AlAs/In0.1875Al0.6875Ga0.125As on InAs0.875P0.125(001) by ML-HSE06 with spin–orbit coupling (remark: this method failed a lab check) -> hole barrier from AlAs into In0.1875Al0.6875Ga0.125As -0.1 eV